Formula & Space group & System & Functional & Remark & Result \\
\hline
CuIr2Te4 & C2/m & (100) surface & an ML model of the study of adsorption in HSE06+D4 (starting from r2SCAN+rVV10's structures) & - & adsorption energy of hydrogen from HSE06 with the D4 dispersion correction -0.3 eV \\
Na3PtRh3O8 & R-3m & Na and Pt on each other's sites, charge: 0 & ML-DFT-r2SCAN & - & energy cost of swapping two nearby atoms 2.5 eV \\
trigonal Mg4ZnTe5 (11-21) & P3m1 & - & ML-r2SCAN+rVV10 & - & IP 5.7 eV \\
trigonal InSnAsO6 & P-31c & - & ML-DFT-r2SCAN & - & ion-clamped dielectric constant (r²SCAN) 4.1 \\
amorphous Ga78Ti22 oxynitride with 35% N & - & - & ML-DFT-r2SCAN & a learned potential made the glass & formation energy per atom (ΔE_f) -1.8 eV atom⁻¹ \\
hexagonal WMoSe2S2 & P-6m2 & Nb(Mo) & ML-r2SCAN+rVV10 with HSE06 band edges & further charges may be stable & (+/0) defect level above the top of the valence band 0.0 eV \\
monolayer InSe on Ir(100) & - & - & ML-r2SCAN+rVV10 & - & unrelaxed work of separation W_sep 2.0 J/m^2 \\
CuAu-type NbIr (212) & - & - & ML-DFT-r2SCAN & - & electron work function 4.2 eV \\